Estimated by a model fitted to DFT

Calculations on interstitial vanadium diffusion in bulk 2H-MoS2 in #194 (3+ charge state) with ML-r2SCAN yield a migration barrier of 1.29 eV.